Wherever a method is named below, the value is a machine-learned estimate of what it would give, not a calculation or measurement. Some random noise has been added.

System: the Sn(100)/Ti-terminated Ti₂GaC(0001) (211 MAX type) stack with 1.0e15 atoms/cm² of fluorine between the layers (remark: not checked against measurements); functional: ML-estimated r2SCAN; relaxed work of separation (cost per unit area of detaching the film, with the impurity on the more favourable face): about 0.18 J m⁻².
Using ML-estimated r2SCAN, we find that the relaxed separation work (lower of the values for leaving the impurity on the film or on the substrate) for a film of Ag(001) on ZrO₂(001) (tetragonal zirconia structure) with oxygen at an areal density of 3.1 nm^-2 at the interface (remark: not checked against measurements) is 1.09 J m⁻².
Property: work of separation (relaxed, with the impurity staying on whichever surface gives the lower energy); system: a layer of TiN(001) on a substrate of C-terminated W₂C(110) (ζ-Fe2N type) with a sheet density of 7.5e14 fluorine atoms per cm² sandwiched between them (remark: this method has passed no lab check, and failed one on pairs that react); ML-estimated r2SCAN+rVV10 value: 1.5 J m⁻².
As for the interface between CuAu(101) and WO₃(001) (monoclinic tungsten trioxide type) containing phosphorus at a coverage of 0.38 ML (remark: not checked against measurements), the work of separation (relaxed, with the impurity staying on whichever surface gives the lower energy) with ML-estimated r2SCAN comes out at 0.3 J m⁻².
Applied to TiO₂(110) (rutile structure) covered first with fluorine at 0.56 monolayer coverage and then with Ag(111) (remark: this method failed a lab check: a work of adhesion's change between two substrates), ML-estimated r2SCAN+rVV10 gives the relaxed work of adhesion as about 1.5 J m⁻².
What does ML-estimated r2SCAN+rVV10 give for the relaxed interfacial work of separation of Hf(0001) in contact with Pd₂Si(11-21) (Fe2P type) across an interface containing boron at 10.4 atoms per nm² (remark: this method has passed no lab check, and failed one on pairs that react)? 2.93 J m⁻².
Q: What is the ML-estimated r2SCAN work of separation for the W(110)/NaF(001) (rock salt type) interface with a sheet density of 9.6e14 fluorine atoms per cm² (remark: not checked against measurements)? A: 0.15 J m⁻².
Within ML-estimated r2SCAN+rVV10, the relaxed film-substrate work of separation for the Sn(100)/MoN(0001) (δ-MoN type) junction incorporating manganese impurities at 7.0e14 cm⁻² (remark: this method has passed no lab check, and failed one on pairs that react) comes to 2.10 J m⁻².
The ML-estimated r2SCAN+rVV10 prediction for the relaxed interfacial work of separation of the NiAl(110)/TaB(111) (CrB type) interface after the addition of oxygen at an areal density of 13.1 nm^-2 (remark: this method has passed no lab check, and failed one on pairs that react) is 1.7 J m⁻².
The relaxed separation work (lower of the values for leaving the impurity on the film or on the substrate) that ML-estimated r2SCAN+rVV10 assigns to Na(110) on TiO2-terminated SrTiO₃(001) (cubic perovskite type) with 13.2 boron atoms per square nanometre where the two meet (remark: this method failed a lab check: a work of adhesion's change between two substrates) is 1.1 J m⁻².
Checked the ML-estimated r2SCAN interfacial work of separation for W(110) in contact with Sr-terminated SrVO₃(001) (cubic perovskite type) across an interface containing 12.6 atoms/nm² of hydrogen (remark: not checked against measurements) and got 0.0 J m⁻².
Entry for Cu(111)/MgGa₂O₄(001) (spinel type) with titanium at an areal density of 5.8 nm^-2 between film and substrate (remark: this method failed a lab check: a work of adhesion's change between two substrates): ML-estimated r2SCAN+rVV10 relaxed film-substrate work of separation = 2.3 J m⁻².
Evaluating the relaxed separation energy per unit area for Au(111) deposited over an amount of sulfur equivalent to 2/3 ML on Nb₂O₅(111) (B-type pentoxide type) (remark: this method failed a lab check: a work of adhesion's change between two substrates) with ML-estimated r2SCAN+rVV10 gives 0.4 J m⁻².
Applied to a film of Ag(111) on SrO(001) (rock salt type) with chlorine at a dose of 1.1e15 cm^-2 at the interface (remark: this method failed a lab check: a work of adhesion's change between two substrates), ML-estimated r2SCAN+rVV10 gives the relaxed separation work (lower of the values for leaving the impurity on the film or on the substrate) as 1.2 J m⁻².
Applied to the Ni(111)/Ti-terminated Ti₃AlC₂(0001) (312 MAX type) stack with chlorine at 0.50 monolayer coverage between the layers (remark: not checked against measurements), ML-estimated r2SCAN gives the relaxed interfacial work of separation as 0.4 J m⁻².
